Estimates, from a fitted model

Columns: ML-estimated band gap [electron volts]; ML-estimated atomic volume Ω [Å³]
Cs$_5$K$_6$Y$_3$ZrCl$_{24}$ = 5.51 33
Cu$_{0.6}$Tl$_{1.4}$SrGeS$_4$ = 2.25 25
Rb2SnH1.2Cl4.8 = 4.11 28
Al$_{0.03}$In$_{0.97}$GaSb$_2$ = 0.40 31
Sr$_4$Sb$_2$F$_3$ = 1.20 26
Ta$_{0.56}$Ru$_{0.44}$S$_{1.96}$ = 0.73 18.4
Pr2Sn4O11 = 3.66 13.2
CsBi3O5 = 2.69 20